Estimates, from a fitted model

# ML-estimated Debye temperature θ_D [K]; ML-estimated formation enthalpy [eV/atom]; ML-estimated atomic volume Ω [Å³]; ML-estimated thermal conductivity [W m⁻¹ K⁻¹]; ML-estimated highest phonon frequency [cm⁻¹]
HfVSb = 294 -0.53 18.78 6.0 255
Pd0.46Rh0.54 = 389 0.02 14.21 96 219
HfTaTi = 174 -0.04 19.43 15.9 236
Lu3Fe5O12 = 487 -2.56 11.62 5.8 728
Cd11Os2 = 212 0.09 20.9 11.4 200
BaCo2Mn9 = 335 -0.05 15.17 3.34 294
ErTlNi4 = 281 -0.34 14.46 14.5 283
Ce6Sb17Pd6 = 218 -0.81 25.1 4.22 193
Zr0.4Sc1.6O3 = 638 -3.88 11.33 5.8 721
TmAs2Rh2 = 288 -0.92 16.92 14.4 292
TaGeB2 = 516 -0.41 11.12 34.7 740
BaBr2(H2S)2 = 173 -1.00 20.6 0.91 2266
EuSi3Pd (I4mm, #107) = 341 -0.64 18.20 18.0 367
Ge7Mo3 = 506 -0.15 15.54 8.6 287
TaSO (P63/mmc, #194) = 277 -1.96 15.75 7.1 618
CeGa20Cr2 = 278 -0.18 17.53 11.2 286
Eu3Au2 = 136 -0.72 30.8 3.63 119
NdBe13 = 902 -0.15 9.87 45.6 872
NiSi2(BO4)2 = 810 -2.66 9.45 7.3 1243
As3GeMn3O12 = 435 -1.78 12.73 2.79 935
Mn3P2 = 433 -0.56 13.02 5.1 418
Y6MgP4 = 341 -1.38 23.2 5.2 345
La2Ni9Se = 338 -0.40 14.77 15.1 283
TeGe2As2 = 225 -0.12 25.1 2.94 274